Within ML-r2SCAN, the (221) surface of InZn5 (Cmmm) is found to have a surface energy σ of 0.51 J/m². a SnSi26C27(110) slab (F-43m) was studied in ML-r2SCAN, where its E_vac − E_VBM equals 5.58 eV. Within ML-r2SCAN+rVV10, Ge27S27Te25Se21 glass (remark: a learned potential made the glass) is found to have a ρ of 4.08 g cm⁻³. Tm2Fe2Br (P63/mmc) was studied in ML-PBEsol + SOC, where its electrical resistivity at 300 K equals 77 μΩ·cm. Within ML-r2SCAN, amorphous Co56Fe15B21Si8 (remark: a learned potential made the glass) is found to have a ρ of 7.74 g cm⁻³. a Tm2TiO5(111) slab (Cmcm) was studied in ML-r2SCAN (remark: 4f levels left out), where its E_vac − E_VBM equals 6.20 eV. B_C in Sc4C3 (I-43d) was studied in ML-r2SCAN with HSE06 band edges (remark: further charges may be stable), where its charge-state transition level (0/+) referenced to the VBM equals 0.01 eV. a ditantalum pentoxide(100) slab (C2/m) was studied in ML-r2SCAN, where its surface energy σ equals 0.85 J/m². Rb4Mg3Cl10 (Pm) was studied in ML-r2SCAN+rVV10, where its conduction-band effective mass equals 0.44 m_0. As_P in Cu3PSe2S2 (Pmn21) was studied in an ML model of the study of a defect (r2SCAN, against HSE06's band edges) (remark: further charges may be stable), where its defect formation enthalpy at mid-gap EF under the growth conditions most favourable to the defect equals 0.31 eV. rhombohedral CdCl2(0001) deposited on α-Pt2Si(112) was studied in ML-r2SCAN+rVV10 (remark: this method failed a lab check), where its ideal work of separation (W_sep) equals 0.34 J/m². digallium trisulfide (P61) was studied in ML-r2SCAN, where its conduction-band effective mass equals 0.33 m_0. Ti_i in K3Sc3TiS8 (R-3m) (in the growth that favours it most) was studied in ML-r2SCAN+rVV10 with HSE06 band edges (remark: further charges may be stable), where its ΔHf (EF = E_VBM + Eg/2) equals -0.56 eV. a KSrP(0001) slab (R-3m) was studied in ML-r2SCAN, where its E_vac − E_VBM equals 2.16 eV. Pnma LaYO3(100) on Fm-3m Cs2TeCl6(110) was studied in ML-r2SCAN+rVV10 with HSE06 band edges, where its valence band offset (LaYO3 relative to Cs2TeCl6) equals 0.49 eV. Mg21Zn6Cd9As16P8 (R3) was studied in ML-r2SCAN+rVV10, where its hole effective mass mp* equals 0.60 m_0.